Learned estimates of DFT results for known or invented materials (not first-principles results):

We ran ML-r2SCAN with HSE06's shift on a-Zr80Ga15Se5 (at.%) (remark: a learned potential made the glass; this method failed a lab check) and found that its predicted Tauc gap is 2.63 eV. When a-Al2O3–TiO2–ZnO–SiO2 (44.9 mol% Al2O3, 27.5 mol% TiO2, 17.4 mol% ZnO, 10.1 mol% SiO2) is calculated with ML-r2SCAN with HSE06's shift (remark: a learned potential made the glass; this method failed a lab check), the predicted Tauc gap is 4.43 eV. We ran ML-GGA-PBEsol on molybdenum trisulfide (MoS3) [Pbcn, #60] (remark: without LO-TO splitting) and found that its highest zone-center phonon is 529 cm-1. When an In0.6875Ga0.3125As0.5P0.5/InGaAs (50% In) heterostructure, (001) orientation, at the in-plane lattice constant of Al0.375Ga0.625P is calculated with ML-HSE06 + spin-orbit coupling (remark: this method failed a lab check), the electron barrier from the first layer into the second is -0.06 eV. We ran ML-HSE on CrMoO3 [C2/m, #12] and found that its static dielectric constant is 11.6. When a-Y17Ge32Te21S30 (at.%) is calculated with ML-r2SCAN+D3 (remark: a learned potential made the glass), the formation energy is -0.55 eV/atom. When VSn2 on top of AlN(10-10) is calculated with ML-r2SCAN with HSE06 band edges (remark: this method failed a lab check), the electron barrier is 2.37 eV. When CoMn2RuN4 [P1] is calculated with ML-HSE, the predicted band gap is 0.00 eV. When the (-111) surface of Hg4InAl7Te16 [P1] is calculated with ML-r²SCAN, the surface energy is 0.35 J/m2. When CsNa2BN2 [P-1, #2] is calculated with ML-r²SCAN, the electron effective mass is 0.43 m_e. We ran ML-r²SCAN on Cs2BaSiO4 [C2/m, #12] and found that its predicted band gap is 4.17 eV. When monolayer TiS3 on TaC(100) is calculated with ML-r2SCAN+rVV10, the unrelaxed work of separation is 0.99 J/m². When a-La2O3–SiO2–TiO2 (46 mol% La2O3, 38 mol% SiO2, 16.1 mol% TiO2) is calculated with ML-r2SCAN+rVV10 (remark: a learned potential made the glass), the Young's modulus is 81 GPa. We ran ML-r²SCAN on rhodium containing dissolved zinc at 500 kelvin and found that its free energy of segregation to grain boundaries is -0.24 eV. We ran an ML model of a dielectric-dependent hybrid + spin-orbit coupling on KNbO3/K0.5Ag0.5NbO3 on SrSn0.5Ti0.5O3(001) (remark: this method failed a lab check) and found that its electron barrier from the first layer into the second is 0.07 eV. When the SrGeO3(11-1) (C2/c)/Ba2TiSi2O8(100) (P4bm) interface is calculated with ML-r2SCAN+rVV10 (remark: this method failed a lab check), the work of separation is 1.05 J/m². When migration of the Y vacancy in FrY(SeO4)2 [P-3, #147] (ion charge: 2, path: the easiest) is calculated with ML-r2SCAN+U on a learned potential's paths, the migration barrier is 2.06 eV. We ran ML-r²SCAN on the (101) surface of Zn2SiSe4 [I-42m] and found that its ionization potential is 6.15 eV. When the (10-2) surface of Sr2O(SO4) [C2/m] is calculated with ML-r²SCAN, the ionization potential is 5.15 eV. When Ca(111)/Ru-terminated RuSi(111) is calculated with ML-r2SCAN+rVV10 (remark: this method failed a lab check), the work of separation is 2.52 J/m². We ran an ML model of a dielectric-dependent hybrid + spin-orbit coupling on a BaSn0.5Ti0.5O3/KNb0.5Sb0.5O3 heterostructure, (001) orientation, at the in-plane lattice constant of NdGaO3 (remark: this method failed a lab check) and found that its hole barrier from the first layer into the second is 0.29 eV. We ran ML-r2SCAN+rVV10 with HSE06 band edges on Ta(110) on MgWO4(010) (wolframite structure) and found that its electron barrier is 0.48 eV. When Zr2AlSb3 [P-4m2, #115] is calculated with ML-r²SCAN, the bulk modulus is 98 GPa. We ran ML-r2SCAN and r2SCAN+rVV10 on La2AgGaS5 [Cmc21] and found that its electronic permittivity is 7.24.